Surrogate-model predictions

Formula & Method & Remark & Ideal work of separation [J m⁻²] \\
\hline
P63/mmc LaSeF(10-10) on P4/nmm PbClF(001) & surrogate r²SCAN+rVV10 & - & 0.53 \\
film of Cu(001) on matlockite-structured LaOBr(001) & surrogate r²SCAN+rVV10 & this method failed a lab check: a work of adhesion's change between two substrates & 0.45 \\
P63/mmc Co(10-10) on Fm-3m K2O(111) & surrogate r²SCAN+rVV10 & this method failed a lab check: work of separation & 0.7 \\
NbSe$_2$(0001) [P6$_3$/mmc]/TaN(11-20) [P-62m] interface & surrogate r²SCAN+rVV10 & - & 0.43 \\
Fm-3m LiI(100) on Fd-3m Si(110) & surrogate r²SCAN+rVV10 & - & 0.34 \\
Ti$_5$Si$_4$(001) [P4$_1$2$_1$2]/MoB(001) [I4$_1$/amd] interface & surrogate r²SCAN+rVV10 & - & 3.88 \\
TbAs(100) [Fm-3m]/ZnSe(110) [F-43m] interface & surrogate r²SCAN+rVV10 & this method failed a lab check: work of separation & 0.56 \\
film of Hf(0001) on baryte-structured BaSO$_4$(100) & surrogate r²SCAN+rVV10 & this method failed a lab check: a work of adhesion's change between two substrates & 1.15 \\
Ba$_3$Nb$_2$O$_8$(01-12) [R-3m]/LaSF(001) [P4/nmm] interface & surrogate r²SCAN+rVV10 & - & 0.89 \\
Pt(100) [Fm-3m]/Fe$_3$O$_4$(100) [Fd-3m] interface & surrogate r²SCAN+rVV10 & - & 3.37 \\
Fddd TiGe2(010) on R-3c InF3(0001) & surrogate r²SCAN+rVV10 & this method failed a lab check: work of separation & 0.82 \\
Cr$_5$B$_3$(001) [I4/mcm]/WSi$_2$(110) [I4/mmm] interface & surrogate r²SCAN+rVV10 & - & 5.51 \\
Cmcm CaAg(111) on P6/mmm NdGa2(10-12) & surrogate r²SCAN+rVV10 & - & 1.7 \\
Zr$_2$Si(001) [I4/mcm]/HfC(100) [Fm-3m] interface & surrogate r²SCAN+rVV10 & - & 3.41 \\
Pd$_{16}$S$_7$(110) [I-43m]/W(110) [Im-3m] interface & surrogate r²SCAN+rVV10 & - & 4.23 \\
Ni(111) [Fm-3m]/Ni$_3$Sn$_4$(20-1) [C2/m] interface & surrogate r²SCAN+rVV10 & - & 3.11 \\
Au(001) on Y-ended YB2(11−21) (aluminium diboride structure) & surrogate r²SCAN+rVV10 & this method has passed no lab check, and failed one on pairs that react & 2.97 \\
Cd(10-10) [P6$_3$/mmc]/TiSe$_2$(0001) [P-3m1] interface & surrogate r²SCAN+rVV10 & - & 0.67 \\
SrPd$_2$(111) [Fd-3m]/HfIr$_3$(111) [Pm-3m] interface & surrogate r²SCAN+rVV10 & - & 3.13 \\
IrO$_2$(110) [P4$_2$/mnm]/BaNbO$_3$(100) [Pm-3m] interface & surrogate r²SCAN+rVV10 & - & 3.27 \\
TiTc(100) [Pm-3m]/Sc$_5$Ge$_3$(10-10) [P6$_3$/mcm] interface & surrogate r²SCAN+rVV10 & - & 4.12 \\
Pm-3m NbIr3(111) on P21/c MoO2(010) & surrogate r²SCAN+rVV10 & - & 2.82 \\
Cu$_2$GeTe$_3$(010) [Imm2]/ZnGeAs$_2$(101) [I-42d] interface & surrogate r²SCAN+rVV10 & this method failed a lab check: work of separation & 0.69 \\
ScB$_2$(11-20) [P6/mmm]/Ba$_3$GeO(010) [Pnma] interface & surrogate r²SCAN+rVV10 & this method failed a lab check: work of separation & 1.38 \\